At the ML-r²SCAN+U+rVV10 level, AlCu3O6 (space group Immm, orthorhombic) shows an estimated bandgap of 0.4 eV.
At the ML-DFT-r2SCAN level, Al4W2Sc (space group I4/mmm, tetragonal) shows an estimated bandgap of 0.0 eV.